At the ML-r2SCAN level, NaSrBO3 [Pc] shows a formation energy of -2.73 eV/atom.
According to ML-r2SCAN, tetragonal YbAl₃In₃Ni [P4/mmm] has a formation energy of -0.33 eV/atom.
According to ML-r2SCAN, Mg2HfZn3 [Cmcm] has a formation energy of -0.15 eV/atom.
At the ML-r2SCAN level, trigonal Ca₄La₂MgV₃In₂ [P3m1] shows a formation energy of -0.10 eV/atom.
At the ML-r2SCAN+rVV10 level, tetragonal Cu₂₇Se₂₀ [P4̄] shows a formation energy of -0.18 eV/atom.
According to ML-HSE06+D3, monoclinic Nb₃H₂Rh₃S₁₃ [P2₁] has a formation energy of -0.79 eV/atom.
At the ML-r2SCAN+rVV10 level, monoclinic CaMgSbI [C2/m] shows a formation energy of -1.17 eV/atom.
According to ML-r2SCAN, orthorhombic Ba₃SrY₄Fe₈ [Pmmm] has a formation energy of 0.20 eV/atom.